Machine-learning estimates, not calculations

* β-ZrMo2O8 (20-1) covered by rhombohedral TlErS2 (0001): estimated r2SCAN+rVV10 work of separation 0.34 J/m²
* orthorhombic CaZrO3 (001) covered by cubic Co2MnSi (110): estimated r2SCAN+rVV10 (remark: this method failed a lab check: work of separation) work of separation 1.52 J/m²
* cubic RhSi (100) covered by orthorhombic V2B3 (010): estimated r2SCAN+rVV10 work of separation 4.01 J/m²
* trigonal SnS2 (0001) covered by cubic CoSi (111): estimated r2SCAN+rVV10 (remark: this method failed a lab check: work of separation) work of separation 2 J/m²
* tetragonal RbAlF4 (100) covered by cubic ThN (111): estimated r2SCAN+rVV10 (remark: this method failed a lab check: work of separation) work of separation 0.78 J/m²
* Im-3m W(110) on I41/amd Sn(101): estimated r2SCAN+rVV10 work of separation 2.97 J/m²
* body-centered cubic Li (100) covered by hexagonal YCu5 (0001): estimated r2SCAN+rVV10 work of separation 2.11 J/m²
* R-3c Ga2O3(01-12) on Fddd RuAl2(101): estimated r2SCAN+rVV10 work of separation 2.09 J/m²
* tetragonal CdAs2 (100) covered by hexagonal CdS (10-10): estimated r2SCAN+rVV10 work of separation 0.59 J/m²
* rhombohedral RbYS2 (11-20) covered by cubic Fe (110): estimated r2SCAN+rVV10 (remark: this method failed a lab check: work of separation) work of separation 1.31 J/m²
* rhombohedral CaSnF6 (01-12) covered by TiO2 (101) (I41/amd): estimated r2SCAN+rVV10 work of separation 0.66 J/m²
* cubic LaMg (100) covered by orthorhombic V3B4 (001): estimated r2SCAN+rVV10 work of separation 2.43 J/m²
* orthorhombic Sc2Te3 (001) covered by cubic LaSn3 (110): estimated r2SCAN+rVV10 (remark: this method failed a lab check: work of separation) work of separation 0.88 J/m²
* zircon-type CaCrO4 (110) covered by orthorhombic SrCaSn (100): estimated r2SCAN+rVV10 work of separation 1.53 J/m²
* tetragonal Ta2B (101) covered by FeB-type TiB (210): estimated r2SCAN+rVV10 work of separation 4.57 J/m²
* cubic CeO2 (111) covered by cubic RuSi (100): estimated r2SCAN+rVV10 work of separation 1.77 J/m²